Estimates for ideal, clean interfaces

Crystal; Method; Remark; Interface separation energy [J/m2]
R-3m RbLaS2(10-14) grown on Pmn21 Te2SO7(010); ML-estimated r2SCAN+rVV10; -; 0.25
P63/mmc Hf(0001) on Pm-3m TaIr3(111); ML-estimated r2SCAN+rVV10; -; 5.45
P63/mmc Ta4AlC3(0001) on Pm-3m TmIn3(110); ML-estimated r2SCAN+rVV10; -; 3.05
P42/mnm RuO2(100) on Pm-3m ZrIr3(110); ML-estimated r2SCAN+rVV10; -; 3.35
P4/mmm TiAl(001) on Pmna PdP2O6(210); ML-estimated r2SCAN+rVV10; this method failed a lab check: work of separation; 4.01
P6/mmm FeSn(10-10) grown on Fm-3m Pt(110); ML-estimated r2SCAN+rVV10; -; 3.76
I4/m Ga2Te5(121) grown on Pbca PdSe2(001); ML-estimated r2SCAN+rVV10; -; 0.32
Pnma TiSi(001) grown on C2/m MgMoO4(110); ML-estimated r2SCAN+rVV10; this method failed a lab check: work of separation; 0.73
P4/mmm BaNb7O9(001) grown on F-43m InAs(110); ML-estimated r2SCAN+rVV10; this method failed a lab check: work of separation; 0.71
I4/mcm Mo5Ge3(110) on Fm-3m LaTe(100); ML-estimated r2SCAN+rVV10; -; 1.74
P4/nmm BiOCl(001) grown on Fm-3m LaP(100); ML-estimated r2SCAN+rVV10; -; 0.38
I4/m Ti5Se4(110) grown on Fd-3m Lu2Ti2O7(110); ML-estimated r2SCAN+rVV10; this method failed a lab check: work of separation; 1.01
Fm-3m InTe(111) grown on Pnma Ni2Ge(101); ML-estimated r2SCAN+rVV10; -; 1.72
Fm-3m ZrN(100) grown on F-43m YNiSb(100); ML-estimated r2SCAN+rVV10; this method failed a lab check: work of separation; 2.06
Im-3m Ta(110) on Fm-3m Cs2SnCl6(100); ML-estimated r2SCAN+rVV10; this method failed a lab check: work of separation; 0.52
Fdd2 Sr3P4(110) grown on Pm-3m BaSnO3(100); ML-estimated r2SCAN+rVV10; -; 1.71
Fm-3m ScSe(100) grown on P6/mmm HfB2(11-20); ML-estimated r2SCAN+rVV10; -; 2.37
Fm-3m Au(111) grown on R-3 BiI3(0001); ML-estimated r2SCAN+rVV10; this method failed a lab check: work of separation; 0.44
Pm-3m SrMnO3(110) grown on Pm-3m K3OI(100); ML-estimated r2SCAN+rVV10; -; 0.96
Fm-3m Ag(100) grown on I-42d AgGaS2(103); ML-estimated r2SCAN+rVV10; this method failed a lab check: work of separation; 1.07
P-6m2 MoP(10-10) grown on P4/mbm RbAlF4(111); ML-estimated r2SCAN+rVV10; this method failed a lab check: work of separation; 0.29
P-43m Cu3VSe4(100) grown on I4mm BaSrTi2O6(110) [perovskite (100)]; ML-estimated r2SCAN+rVV10; -; 0.98
Pnma MgB4(001) grown on C2/c CaAl4O7(100); ML-estimated r2SCAN+rVV10; -; 1.31
Pm-3m LuMg(100) grown on P63/mmc MoTe2(0001); ML-estimated r2SCAN+rVV10; this method failed a lab check: work of separation; 1.39